# Learned estimates of DFT results for known or invented materials (not first-principles results)

With ML-r²SCAN, we obtain for Sr₃Ca₄Au₄ (#71) a formation energy of -0.63 eV atom⁻¹. With ML-r²SCAN, we obtain for EuLaCr₃As₅ (#166) a formation energy of -0.87 eV atom⁻¹. Calculations on Ca₃Mg₄Au₄ (#71) with ML-r²SCAN yield a formation energy of -0.65 eV atom⁻¹. With ML-r²SCAN, we obtain for Na₄Sc₁₂Cu₂O₃ (#12) a formation energy of -0.87 eV atom⁻¹. With ML-r2SCAN+rVV10, we obtain for NdYO₃ (#167) a formation energy of -3.73 eV atom⁻¹. Calculations on AgGe2Te3 (P-3m1) with ML-r2SCAN+rVV10 yield a formation energy of -0.02 eV atom⁻¹. Calculations on ordered GdTa₁.₅Nb₀.₅VN₆ (#216) with ML-r²SCAN yield a formation energy of -1.24 eV atom⁻¹. Calculations on Ni3IrN (Pm-3m) with ML-r²SCAN yield a formation energy of 0.12 eV atom⁻¹.